{"compound": "LiCrHP2O7", "space_group": "P-1, #2", "system": "(001) surface plane", "method": "ML-r2SCAN", "ionization potential [eV]": 4.42}
{"compound": "CsRbNaPO4", "space_group": "P213, #198", "system": "(100) surface plane", "method": "ML-r2SCAN", "ionization potential [eV]": 4.16}
{"compound": "Sr6CuRu2O12", "space_group": "C2/m, #12", "system": "(131) surface plane", "method": "ML-r2SCAN", "ionization potential [eV]": 4.11}
{"compound": "Si3P4", "space_group": "P-43m, #215", "system": "(100) surface plane", "method": "ML-r2SCAN+rVV10", "ionization potential [eV]": 5.36}
{"compound": "Mg2GeO4", "space_group": "P4122", "system": "(110) surface", "method": "ML-r2SCAN", "ionization potential [eV]": 6.19}
{"compound": "BiRbCl2F2", "space_group": "C2/c, #15", "system": "(110) surface plane", "method": "ML-r2SCAN", "ionization potential [eV]": 7.12}
{"compound": "SrGa2O4", "space_group": "I-4", "system": "(100) surface", "method": "ML-r2SCAN", "ionization potential [eV]": 5.93}
{"compound": "Ta6Mn15V3O37", "space_group": "Cmmm, #65", "system": "(111) surface plane", "method": "ML-r2SCAN+U+rVV10", "ionization potential [eV]": 4.45}
{"compound": "hafnium(IV) oxide", "space_group": "Pbca, #61", "system": "(211) surface plane", "method": "ML-r2SCAN+rVV10", "ionization potential [eV]": 6.99}
{"compound": "Ba2ZnO2F2", "space_group": "Cmce", "system": "(110) surface", "method": "ML-r2SCAN", "ionization potential [eV]": 3.79}
{"compound": "Zr(PoO3)2", "space_group": "R-3, #148", "system": "(11-26) surface plane", "method": "ML-r2SCAN+rVV10", "ionization potential [eV]": 5.87}
{"compound": "WMoTe4", "space_group": "Pnma", "system": "(001) surface", "method": "ML-r2SCAN", "ionization potential [eV]": 4.89}
{"compound": "CaGa2Te4", "space_group": "I-4, #82", "system": "(121) surface plane", "method": "ML-r2SCAN+rVV10", "ionization potential [eV]": 5.53}
{"compound": "C2A", "space_group": "Pnna, #52", "system": "(011) surface plane", "method": "ML-r2SCAN", "ionization potential [eV]": 4.96}
{"compound": "Rb2Ag2ZrTe4", "space_group": "C222, #21", "system": "(041) surface plane", "method": "ML-r2SCAN+rVV10", "ionization potential [eV]": 4.38}
{"compound": "MgGa4GeP6", "space_group": "C222", "system": "(100) surface", "method": "ML-r2SCAN+rVV10", "ionization potential [eV]": 5.51}
{"compound": "lanthanum sulfofluoride", "space_group": "P-6m2, #187", "system": "(11-21) surface plane", "method": "ML-r2SCAN", "ionization potential [eV]": 5.25}
{"compound": "K2Al4O7", "space_group": "Cc", "system": "(010) surface", "method": "ML-r2SCAN+rVV10", "ionization potential [eV]": 4.95}
{"compound": "Rb2Ba2SbP", "space_group": "P-6m2, #187", "system": "(0001) surface plane", "method": "ML-r2SCAN+rVV10", "ionization potential [eV]": 1.68}
{"compound": "Mg12Be2Cd12HgS27", "space_group": "Pmmm", "system": "(001) surface", "method": "ML-r2SCAN", "ionization potential [eV]": 5.90}
{"compound": "SrSn2O3", "space_group": "Pcca, #54", "system": "(012) surface plane", "method": "ML-r2SCAN", "ionization potential [eV]": 4.84}
{"compound": "Sn2(PO4)Cl", "space_group": "Ama2", "system": "(131) surface", "method": "ML-r2SCAN+rVV10", "ionization potential [eV]": 6.14}
{"compound": "AuReO4", "space_group": "I41/amd, #141", "system": "(100) surface plane", "method": "ML-r2SCAN+rVV10", "ionization potential [eV]": 6.84}
{"compound": "Li2B5C2N3", "space_group": "C2221, #20", "system": "(011) surface plane", "method": "ML-r2SCAN+rVV10", "ionization potential [eV]": 4.37}
{"compound": "Gd3AlO6", "space_group": "P-1, #2", "system": "(001) surface plane", "method": "ML-r2SCAN", "ionization potential [eV]": 5.44}
{"compound": "Y2Tc2O7", "space_group": "Fd-3m", "system": "(110) surface", "method": "ML-r2SCAN", "ionization potential [eV]": 4.09}
{"compound": "Tl4Zr5O12", "space_group": "R-3m, #166", "system": "(0001) surface plane", "method": "ML-r2SCAN+rVV10", "ionization potential [eV]": 5.36}
{"compound": "lead aluminate", "space_group": "Ama2, #40", "system": "(010) surface plane", "method": "ML-r2SCAN", "ionization potential [eV]": 6.24}
{"compound": "triniobium octaiodide", "space_group": "P3m1, #156", "system": "(11-20) surface plane", "method": "ML-r2SCAN", "ionization potential [eV]": 5.18}
{"compound": "BaBe3Te4", "space_group": "P-62c, #190", "system": "(10-10) surface plane", "method": "ML-r2SCAN", "ionization potential [eV]": 4.76}
{"compound": "Hf2ZrSe6", "space_group": "P-3m1", "system": "(01-12) surface", "method": "ML-r2SCAN", "ionization potential [eV]": 5.76}
{"compound": "TiWO5", "space_group": "P4/nmm, #129", "system": "(111) surface plane", "method": "ML-r2SCAN+rVV10", "ionization potential [eV]": 8.16}